Compound  Symmetry  Functional  Zone-center wavenumber νLO of the highest longitudinal mode [cm⁻¹]
In2Ni3O8  Cc  ML-r2SCAN+U  680
La3NiGaS7  R3  ML-r2SCAN meta-GGA  381
ordered BiAs0.5P0.5  P-4m2  ML-r2SCAN+rVV10  287
BaSmY2ScSe9  P21  ML-r2SCAN+rVV10  286
AgAuBr6Cs2  I4/mmm  ML-r2SCAN+rVV10  237
Nd3NbV2O12  P-1  ML-r2SCAN meta-GGA  964
MgS4Sb2  C2/m  ML-r2SCAN+rVV10  366
AuMnO6Sb  P312  ML-r2SCAN+U  687
H5KN2O5Si3  P-1  ML-r2SCAN+rVV10  3480
FrAuCl4  C2/c  ML-r2SCAN+rVV10  365
BiLa3O6  C2  ML-r2SCAN meta-GGA  572
ordered Mg0.8Zn0.2Se  P3m1  ML-r2SCAN+rVV10  351
AgGaSe3Zn  Cm  ML-r2SCAN+rVV10  280
SrCa5S6  C2/m  ML-r2SCAN+rVV10  343
strontium pyrovanadate  P-1  ML-r2SCAN meta-GGA  981
cesium tetrachloromanganate(II)  Pbcn  ML-r2SCAN+rVV10  305